Rough figures, taken from calculations and perturbed at random.

The approximate r²SCAN+rVV10 with HSE06 band edges data give the conduction-band edge of Sb2Te2Se above that of ZrNBr for monolayer Sb2Te2Se stacked on monolayer ZrNBr as about 0.38 eV.
With the approximate r²SCAN functional, the three-dimensional diffusion barrier (upper limit) for gold hopping between interstitial positions in ordered ferroelectric Hf0.5Zr0.5O2 (Pc, no. 7, charge state +3) (remark: r2SCAN's barrier changed by +0.33 eV from the smaller supercell to the larger, so it may not be converged in the cell's size) works out to 3.72 eV.
For As for Ge in plane 1 (site 3, with 1 Ti, 2 Ge and 1 Si as neighbours) at a contact of amorphous Ti0.33(Si,Ge)0.67 on Si0.5Ge0.5, sample 2, the approximate HSE06 with spin–orbit coupling ΔΦBn is about -0.34 eV.
According to approximate r²SCAN+rVV10 with HSE06 band edges, the conduction-band edge of Si3N4 above that of BaGeO3 for P63/m Si3N4(11-20) on P212121 BaGeO3(001) equals about 2.46 eV.
With the approximate r²SCAN functional, the energy of the highest-lying transition state in which the impurity atom moves for vacancy-assisted diffusion of substitutional beryllium on zinc sites in ZnTe (charge state -2) works out to 1.43 eV.
The entry for the P-on-N substitutional defect at the interface of Al0.25Ga0.75N on (0001)-oriented GaN (areal density 2.85 × 10¹⁴ cm⁻²) records the approximate HSE total energy with the impurity replacing N in the fourth atomic layer of GaN minus that with it at the main interface site as 0.02 eV.
